* rhombohedral TiNi4Al3 (space group R-3m, #166): ML-r²SCAN estimated band gap 0.00 eV
* SrSc2In9 (space group P4/mmm): ML-r²SCAN estimated band gap 0.00 eV
* orthorhombic Sc2CuZn3 (space group Pmm2, #25): ML-r²SCAN estimated band gap 0.00 eV
* triclinic La4Ta2O11 (space group P-1, #2): ML-r2SCAN+rVV10 estimated band gap 4.15 eV
* orthorhombic TiVSb (space group Pnma, #62): ML-r²SCAN estimated band gap 0.00 eV
* tetragonal LaTaAs2Pd5Pt5 (space group I4/mmm, #139): ML-r²SCAN estimated band gap 0.00 eV
* CoAs2O6 (space group P-31m): ML-r²SCAN estimated band gap 1.72 eV
* ZnFeAlO4 (space group Imma): ML-r2SCAN+U estimated band gap 2.17 eV
* Sn15In4CrSe20 (space group I-4): ML-r2SCAN+rVV10 estimated band gap 0.12 eV
* Ba2CuS3 (space group Cmcm): ML-r²SCAN estimated band gap 0.00 eV
* monoclinic Cs2S2O8 (space group P21/c, #14): ML-r²SCAN estimated band gap 4.47 eV
* monoclinic CsAg2Rh3F12 (space group P21/c, #14): ML-r2SCAN+U estimated band gap 1.38 eV
* Y2Fe3CoGe4 (space group P-4m2): ML-r²SCAN estimated band gap 0.00 eV
* Sr7SnTa16O48 (space group Fmm2): ML-r2SCANh estimated band gap 3.44 eV
* monoclinic K3FeF7 (space group Cm, #8): ML-r²SCAN estimated band gap 0.50 eV
* Y3Ni8Cu (space group R3m): ML-r²SCAN estimated band gap 0.00 eV